Estimates for ideal, clean interfaces

We ran ML-r2SCAN+rVV10 on I23 Bi12GeO20(100) on Fm-3m BaS(100) and found that its work of separation (WoS) is 0.82 J/m^2.
We ran ML-r2SCAN+rVV10 on P-3m1 SiTe2(0001) on Cmcm ZrSi2(010) and found that its work of separation (WoS) is 2.15 J/m^2.
When R-3m RbErO2(0001) on C2/m MnPS3(001) is calculated with ML-r2SCAN+rVV10, the work of separation (WoS) is 0.27 J/m^2.
We ran ML-r2SCAN+rVV10 on LaGa2(0001) [P6/mmm] deposited on Cs2SnCl6(111) [Fm-3m] (remark: this method failed a lab check: work of separation) and found that its work of separation (WoS) is 2.63 J/m^2.
When YNiSb(110) [F-43m] deposited on KH(110) [Fm-3m] is calculated with ML-r2SCAN+rVV10, the work of separation (WoS) is 0.84 J/m^2.
We ran ML-r2SCAN+rVV10 on Be2C(111) [Fm-3m] deposited on KMgH3(110) [Pm-3m] and found that its work of separation (WoS) is 0.64 J/m^2.
We ran ML-r2SCAN+rVV10 on Fm-3m TiC(100) on Pnnm PtO2(100) (remark: this method failed a lab check: work of separation) and found that its work of separation (WoS) is 2.97 J/m^2.
We ran ML-r2SCAN+rVV10 on Fdd2 Au2O3(110) on R-3m Ba2NF(10-14) and found that its work of separation (WoS) is 3.73 J/m^2.
When Co(10-10) [P6_3/mmc] deposited on Ta2Se3(10-1) [P2_1/m] is calculated with ML-r2SCAN+rVV10, the work of separation (WoS) is 1.29 J/m^2.
When NdZn(100) [Pm-3m] deposited on Al(110) [Fm-3m] is calculated with ML-r2SCAN+rVV10, the work of separation (WoS) is 2.54 J/m^2.
When RbCaF3(100) [Pm-3m] deposited on NaTmS2(10-14) [R-3m] is calculated with ML-r2SCAN+rVV10, the work of separation (WoS) is 0.72 J/m^2.
When Nb(110) on SiC(11−20) (4H structure) is calculated with ML-r2SCAN+rVV10 (remark: this method failed its lab check), the interfacial cleavage energy is 4.05 J/m^2.